Machine-learning estimates, not calculations

Within ML-predicted r²SCAN+rVV10, a film of HfB12(111) on CoSn(0001) is found to have an ideal work of separation of 5.45 J/m².
a film of Mo(110) on BeF2(10-10) was studied in ML-predicted r²SCAN+rVV10 (remark: this method failed a lab check: work of separation), where its ideal work of separation equals 0.79 J/m².
Within ML-predicted r²SCAN+rVV10, a film of NbIr(100) on CdZnTe2(100) [zincblende (110)] (remark: this method failed a lab check: work of separation) is found to have an ideal work of separation of 1.97 J/m².
Within ML-predicted r²SCAN+rVV10, a film of Ti5Si3(0001) on CaZnF4(112) (remark: this method failed a lab check: work of separation) is found to have an ideal work of separation of 1.63 J/m².
a film of ScAlO3(110) on MnTiO3(0001) was studied in ML-predicted r²SCAN+rVV10, where its ideal work of separation equals 1.96 J/m².
Within ML-predicted r²SCAN+rVV10, a film of Li2PdO2(001) on SnWO4(010) is found to have an ideal work of separation of 0.54 J/m².
a film of YH2(111) on ThIr5(0001) was studied in ML-predicted r²SCAN+rVV10, where its ideal work of separation equals 3.41 J/m².
a film of Ta5B6(010) on PtS(101) was studied in ML-predicted r²SCAN+rVV10 (remark: this method failed a lab check: work of separation), where its ideal work of separation equals 2.47 J/m².
Within ML-predicted r²SCAN+rVV10, a film of ScNbO4(110) on PdS(101) is found to have an ideal work of separation of 0.91 J/m².
Within ML-predicted r²SCAN+rVV10, P4/nmm PaAs2(001) on Fd-3m LaRu2(111) is found to have an ideal work of separation of 1.99 J/m².
Within ML-predicted r²SCAN+rVV10, a film of CdAs2(100) on Si2N2O(110) is found to have an ideal work of separation of 1.05 J/m².
Within ML-predicted r²SCAN+rVV10, a film of VRh3(110) on Ag(100) is found to have an ideal work of separation of 2.94 J/m².